## Ra6Ti5OS15 (space group C2221)
ML-r2SCAN results
hole effective mass: 1.3 m0

## BaRaZn4O6 (space group P-4), at 300 K
ML-r2SCAN results
lattice thermal conductivity κl in the absence of isotopic disorder: 1.8 W/m-K

## film of Cu3Au (111) on TiSi-ended Mn5Si3-structured Ti5Si3 (0001)
ML-r²SCAN+rVV10 results
remark: this method failed a lab check
work of separation: 3.0 J/m2

## orthorhombic Ga26Y3Sb19P10 (space group Imm2), Sb on the Y site (Sb_Y)
ML-r²SCAN+rVV10 with HSE06 band edges results
remark: further charges may be stable
(+/0) thermodynamic transition level above the valence band edge: 0.2 eV